Predictions of a model fitted to DFT for real and hypothetical materials.

Sc2PtIn in Fm-3m | ML-r2SCAN | CIELAB lightness 66.1
AgGe2F11 in Ibam | ML-r2SCAN with spin–orbit coupling | Eg (r2SCAN+SOC) 1.43 eV